# Values estimated by a neural network for materials that may not exist (not simulated directly)

ML-r2SCAN run on Ga9Al7O24 (P1) (remark: without LO-TO splitting) finished: maximum zone-center phonon frequency (no LO-TO splitting) = 819 1/cm
ML-r2SCAN run on Zr3SnO8 (Cmmm) (remark: without LO-TO splitting) finished: maximum zone-center phonon frequency (no LO-TO splitting) = 760 1/cm
ML-r2SCAN run on LaBWO6 (P312) (remark: without LO-TO splitting) finished: maximum zone-center phonon frequency (no LO-TO splitting) = 1058 1/cm
ML-HSE06 run on Dy2(SO4)3 (Pbcn) (remark: without LO-TO splitting) finished: maximum zone-center phonon frequency (no LO-TO splitting) = 1317 1/cm
ML-r2SCAN run on Sc5Ag3 (P4/mmm) (remark: without LO-TO splitting) finished: maximum zone-center phonon frequency (no LO-TO splitting) = 238 1/cm
ML-r2SCAN+U run on HfTi2O5 (Pbam) (remark: without LO-TO splitting) finished: maximum zone-center phonon frequency (no LO-TO splitting) = 740 1/cm
ML-r2SCAN run on Ba3Na6Ag3P2F16 (P21/c) (remark: without LO-TO splitting) finished: maximum zone-center phonon frequency (no LO-TO splitting) = 651 1/cm
ML-PBE0 run on Ca3Ti2O7 (I4/mmm) (remark: without LO-TO splitting) finished: maximum zone-center phonon frequency (no LO-TO splitting) = 751 1/cm
ML-r2SCAN run on Au2GaAlO4 (P-3m1) (remark: without LO-TO splitting) finished: maximum zone-center phonon frequency (no LO-TO splitting) = 749 1/cm
ML-r2SCAN run on Ba4O3F2 (C2/m) (remark: without LO-TO splitting) finished: maximum zone-center phonon frequency (no LO-TO splitting) = 381 1/cm
ML-r2SCAN+U run on Ba3Ca3Mg3CrF20 (R3m) (remark: without LO-TO splitting) finished: maximum zone-center phonon frequency (no LO-TO splitting) = 564 1/cm
ML-r2SCAN+rVV10 run on RbAu (Fm-3m) (remark: without LO-TO splitting) finished: maximum zone-center phonon frequency (no LO-TO splitting) = 121 1/cm
ML-r2SCAN run on LaTi4Nb2P2Ru8 (I4/mmm) (remark: without LO-TO splitting) finished: maximum zone-center phonon frequency (no LO-TO splitting) = 361 1/cm
ML-r2SCANh run on PON (P41) (remark: without LO-TO splitting) finished: maximum zone-center phonon frequency (no LO-TO splitting) = 1429 1/cm
ML-r2SCAN run on Mn2Cu3Ga (P-3m1) (remark: without LO-TO splitting) finished: maximum zone-center phonon frequency (no LO-TO splitting) = 243 1/cm
ML-r2SCAN+U run on Ho6Mg7Mn3FeO23 (P21/c) (remark: without LO-TO splitting) finished: maximum zone-center phonon frequency (no LO-TO splitting) = 697 1/cm
ML-r2SCAN+rVV10 run on HfSe3 (P21/m) (remark: without LO-TO splitting) finished: maximum zone-center phonon frequency (no LO-TO splitting) = 282 1/cm
ML-r2SCAN+rVV10 run on KSb4F13 (I4/m) (remark: without LO-TO splitting) finished: maximum zone-center phonon frequency (no LO-TO splitting) = 578 1/cm
ML-PBEsol+U run on Pr2CdIrO6 (P21/c) (remark: without LO-TO splitting) finished: maximum zone-center phonon frequency (no LO-TO splitting) = 641 1/cm
ML-r2SCAN+U run on BaFeF5 (C2/c) (remark: without LO-TO splitting) finished: maximum zone-center phonon frequency (no LO-TO splitting) = 568 1/cm
ML-r2SCAN run on NaAu2PS4 (P1) (remark: without LO-TO splitting) finished: maximum zone-center phonon frequency (no LO-TO splitting) = 541 1/cm
ML-r2SCAN run on Ba3W2O9 (R-3c) (remark: without LO-TO splitting) finished: maximum zone-center phonon frequency (no LO-TO splitting) = 867 1/cm
ML-r2SCAN run on Ba2TaN3 (Cmcm) (remark: without LO-TO splitting) finished: maximum zone-center phonon frequency (no LO-TO splitting) = 871 1/cm
ML-r2SCAN+rVV10 run on Ag2CdSnSe4 (Pc) (remark: without LO-TO splitting) finished: maximum zone-center phonon frequency (no LO-TO splitting) = 229 1/cm